Estimates, from a fitted model

# ML-estimated E_g [electron volts]; ML-estimated compression modulus [GPa]; ML-estimated volume per atom [Å³ per atom]; ML-estimated thermal conductivity [W/(m K)]
PrBO3, 5.76, 120, 12.10, 2.66
Cu3TaOSe3, 2.30, 40.5, 20.5, 2.15
Ag2HgOI2, 2.19, 23.4, 27.2, 0.291
monoclinic Nb0.5Ta0.5O0.89N [P2_1/c, #14], 2.09, 295, 10.72, 6.7
La(GaSe2)3, 2.21, 46.1, 25.4, 0.69
Zn3AsSe4F, 2.31, 38.5, 22.4, 1.04
Cd2SiSnAs4, 0.83, 67, 25.5, 3.14
K5SnP3, 1.21, 21.8, 31.3, 1.10
Hg2GeSe3.4O0.6, 1.36, 38.1, 25.1, 0.493
Cr2O2.91F0.09, 3.21, 227, 9.71, 10.4
Ga2CuB2Se7, 2.40, 57, 20.8, 2.05
Ba0.3Sr0.7S, 4.02, 51, 28.8, 3.87
monoclinic GeC10As5 [P2_1/c, #14], 2.29, 19.6, 19.50, 8.7
Zn2MoSO7, 4.35, 41.1, 13.81, 1.83
La4SbAsS9, 2.08, 52, 24.5, 0.83
CsBr0.3N0.7O3, 4.32, 17.1, 18.76, 0.79